# Values estimated by a neural network for materials that may not exist (not simulated directly)

When Mo1 O3 (Ama2, orthorhombic) is calculated with ML-DFT-HSE06, the high-frequency dielectric constant is 4.43.
We ran ML-r²SCAN and HSE06 on Hf6 O14 Te1 (P-1, triclinic) and found that its high-frequency dielectric constant is 4.44.
We ran ML-r²SCAN+U and HSE06 on Bi2 Cu1 O4 (Fd-3m, cubic) and found that its high-frequency dielectric constant is 5.99.
We ran ML-DFT-HSE06 on Na2PtCl4 (P21) and found that its high-frequency dielectric constant is 2.93.
We ran ML-DFT-r2SCAN on Ac2 N1 O7 Sc3 (P-1, triclinic) and found that its high-frequency dielectric constant is 4.77.
We ran ML-DFT-r2SCAN on Cu2 Hf1 O7 Ti2 (C2/m, monoclinic) and found that its electronic contribution to the dielectric constant from r2SCAN is 5.75.
We ran ML-DFT-r2SCAN on As3 O18 P1 Ti4 (P-1, triclinic) and found that its electronic contribution to the dielectric constant from r2SCAN is 3.98.
When Cs2RbNbN2O9 (Cc) is calculated with ML-r²SCANh, the high-frequency dielectric constant is 2.49.